Machine-learning estimates, not calculations

estimated r2SCAN+rVV10 gives the Ru (0001) [P63/mmc]/Pd (100) [Fm-3m] interface a work of separation per unit area of 4.46 J/m².